Surrogate-model predictions

rutile SnO2, substitutional Sc on the Sn sublattice beside Sb at a Sn site by surrogate HSE06 -> binding energy of the neutral pair 2.62 eV
4H-SiC, Bi_C-C_i complex by estimated HSE06 -> E_B (neutral) 1.44 eV
monoclinic HfO2 (P21/c), complex of a Be_Hf substitution and carbon on the hafnium site by ML-predicted HSE06 (remark: shallow levels aren't counted) -> +2/+1 thermodynamic level (from VBM) 0.5 eV
hexagonal La2O3 (P-3m1), Fe at a La site paired with interstitial H by ML-HSE06 -> neutral complex dissociation energy 2.95 eV
orthorhombic disilicon dinitride oxide (Cmc21), interstitial vanadium diffusion, 1+ charge state by ML-predicted r²SCAN -> migration barrier 0.6 eV
h-BN, Lu-on-B substitution paired with In occupying one B site at nearest-neighbour distance by ML-HSE06 -> reaction energy gain for In_B(-1) + Lu_B(0) → In_B–Lu_B(-1) 0.75 eV
tetragonal SnO, B_Sn-Hf_Sn complex by ML-predicted HSE06 -> binding energy (positive if they attract) (between neutral defects) 0.16 eV
SiGe, ordered as zinc blende (the real alloy is random), interstitial H next to interstitial N by estimated HSE06 -> fixed-charge binding energy (q = 0) 1.97 eV
GaN (P63mc), Sr migration by the interstitial mechanism, wurtzite, charge +2 by ML-predicted r2SCAN -> rate-limiting migration barrier 1.14 eV
α-Al2O3, nearest-neighbor pair of substitutional Si on the Al sublattice and S at an O site by ML-predicted HSE06 (remark: shallow levels aren't counted) -> transition level above valence band (+5/+3) 0.2 eV
monoclinic ZrO2 (P21/c), interstitial O adjacent to As occupying one O site by ML-predicted HSE06 (remark: shallow levels aren't counted) -> ε(-1/-3) referenced to the valence band edge 3.33 eV
zinc-blende GaAs, Si replacing a Ga atom beside an In_Ga substitution by estimated HSE06 -> fixed-charge binding energy (q = +1) 0.02 eV